According to ML-r²SCAN+rVV10 with HSE06 band edges, substitutional indium on the hafnium site in rhombohedral ordered Hf0.75Zr0.25S2 (space group R-3m, no. 166) (growth conditions most conducive to defect formation) (remark: further charges may be stable) has a defect formation energy at mid-gap of 0.99 eV. At the ML-r²SCAN with HSE06 band edges level, substitutional carbon on the nitrogen site in monoclinic ordered LaSc0.5Al1.5N3 (space group C2/m, no. 12) (growth conditions most conducive to defect formation) (remark: further charges may be stable) shows a defect formation energy at mid-gap of 1.45 eV. At the ML model of the study of a defect (r²SCAN, against HSE06's band edges) level, the hydrogen interstitial in monoclinic InNb3O9 (space group Cc, no. 9) (remark: further charges may be stable) shows a ΔEf of the defect at midgap under optimal growth conditions for its formation of -0.69 eV. At the ML-r²SCAN with HSE06 band edges level, substitutional carbon on the oxygen site in triclinic Li2MgVSi5O13 (space group P-1, no. 2) (growth conditions most conducive to defect formation) (remark: further charges may be stable) shows a defect formation energy at mid-gap of 3.40 eV. At the ML-r²SCAN+rVV10 with HSE06 band edges level, K vacancy in KAlS2 (space group R-3m) (in the growth that favours it most) (remark: further charges may be stable) shows a defect formation energy at mid-gap of -0.40 eV. At the ML-r²SCAN with HSE06 band edges level, substitutional antimony on the silicon site in orthorhombic Ge8Si15CS48 (space group Pmm2, no. 25) (growth conditions most conducive to defect formation) (remark: further charges may be stable) shows a defect formation energy at mid-gap of 1.27 eV. At the ML-r²SCAN with HSE06 band edges level, a missing selenium atom in orthorhombic Al5As3Se3 (space group Pmm2, no. 25) (growth conditions most conducive to defect formation) (remark: further charges may be stable) shows a defect formation energy at mid-gap of 1.82 eV. At the ML-r²SCAN with HSE06 band edges level, substitutional germanium on the zirconium site in monoclinic SrZr2F10 (space group C2/c, no. 15) (growth conditions most conducive to defect formation) (remark: further charges may be stable) shows a defect formation energy at mid-gap of 0.82 eV.